| Compound | Space group | Case | Method | Remark | Result |
|---|---|---|---|---|---|
| intermetallic Mg₃Ag₄Zn₄ | I4/mmm, no. 139 | (001) surface | ML-r2SCAN | - | surface energy 0.9 J/m² |
| rhenium nitride Re₃N | Pnma, no. 62 | (121) surface | ML-r2SCAN | - | surface energy 2.8 J/m² |
| Ni3Ga2Al | P212121 | Al and Ni on each other's sites, charge: 0 | ML-r2SCAN | - | antisite pair formation energy (nearby sites) 1.4 eV |
| AlP₀.₁₂₅As₀.₈₇₅/Mg₀.₅₆₂₅Cd₀.₄₃₇₅S heterostructure, pseudomorphic on Zn₀.₆₂₅Cd₀.₃₇₅Se(001) | - | - | ML-HSE06 with spin–orbit coupling | this method failed a lab check | VBM of AlAs₀.₈₇₅P₀.₁₂₅ relative to Cd₀.₄₃₇₅Mg₀.₅₆₂₅S 1.6 eV |
| double-layer Zn(OH)₂ | - | - | ML-r²SCAN+rVV10 | this method failed a lab check | work of separation W_sep 0.53 J/m² |
| scandium niobium oxide ScNbO₃ | R3̄c, no. 167 | (101̄0) surface | ML-r²SCAN+U+rVV10 | - | valence band maximum below the vacuum level 3.7 eV |
| ZrNI | Pmmn, no. 59 | I vacancy (V_I) | ML-HSE06 | further charges may be stable | trap level Et − Ev (0/1+) 1.8 eV |
| silicon-arsenic-antimony-tellurium-sulfur glass (9 at.% Si, 30 at.% As, 23 at.% Sb, 7 at.% Te and 31 at.% S) | - | - | ML-r²SCAN+D3 | a learned potential made the glass | predicted Eg excluding tail states 1.5 eV |
| tantalum silicide Ta₄Si | P2/c, no. 13 | - | ML-r2SCAN | - | predicted VBM–CBM gap 0.0 eV |
| 1L-MoSSe (Se side down)/Ti₃C₂Cl₂ interface | - | - | ML-r²SCAN+rVV10 | - | unrelaxed work of adhesion 0.3 J/m² |
| ZnAgBiTe₉As₃₀ | P4/mmm, no. 123 | - | ML-r²SCAN+rVV10 | - | bulk modulus K 51 GPa |
| Si-Sc-Al-O glass (cation ratio Si:Sc:Al = 75:17:8) | - | - | an ML model of a learned potential | - | density 2.4 g/cm3 |
| Ca3FeP3 | Cmce | - | ML-r2SCAN | - | electron effective mass 3 m0 |
| Hf10Mg11 | P-6m2 | - | ML-r2SCAN | - | ΔEf 0.1 eV per atom |
| 1L-Bi₂Te₃/Ru(101̄0) interface | - | - | ML-r²SCAN+rVV10 with HSE06 band edges | this method failed a lab check | Ec − EF at the interface -0.5 eV |
| barium manganese sulfide Ba₂MnS₃ | Pnma, no. 62 | - | ML-r²SCAN+rVV10 | - | electron effective mass 0.7 m0 |
| Li₂CdP₂S₆ | C2/c, no. 15 | for T = 300 K | ML-r²SCAN+rVV10 | - | lattice thermal conductivity κl in the absence of isotopic disorder 1.6 W/m·K |
| manganese scandium tin oxide MnSc₂SnO₆ | R3, no. 146 | - | ML-r²SCAN+U | - | shear modulus G 73 GPa |
| tantalum-silicon-selenium glass (15 at.% Ta, 28 at.% Si and 57 at.% Se) | - | - | ML-r²SCAN+rVV10 | a learned potential made the glass | Young's modulus 24 GPa |
| La₃Ag₃Te₄Se₂ | Cc, no. 9 | - | ML-HSE06 with spin-orbit coupling | - | predicted VBM–CBM gap 1.5 eV |
| TaCo2Ga on GaN(000-1) | - | - | ML-r²SCAN with HSE06 band edges | this method failed a lab check | Ec − EF at the interface 0.8 eV |
| Nb₃Tl gate electrode on a-ZrO₂, with 2 interfacial O atoms per nm² | - | - | ML-r2SCAN | a learned potential made the glass; this method failed a lab check | WF_eff 4.0 eV |
| I41/amd MoB(001) on Pnma SnSe(100) | - | - | ML-r²SCAN+rVV10 with HSE06 band edges | this method failed a lab check | Ec − EF at the interface 0.2 eV |
| Fm3̄m Ag(110) deposited on Pnma BiF₃(100) | - | - | ML-r²SCAN+rVV10 with HSE06 band edges | this method failed a lab check | Ec − EF at the interface 1.3 eV |